These calculated values have been blurred a little, so none is exact

According to approximate HSE06, a hafnium vacancy in monoclinic HfO2 (remark: the host may rearrange around v_Hf(-1); v_Hf(-4) may not be converged) has a -1/-4 level, VBM-referenced of 2.75 eV.